formula; symmetry; method; result
Hf2ZrPd4Ga4; Pm; ML-DFT-r2SCAN; resistivity × MFP, worst axis 43 ×10⁻¹⁶ Ω m²
In2La11Pt2Zn7; Pc; ML-DFT-r2SCAN; interband contribution to ε2 at 5 eV 6.9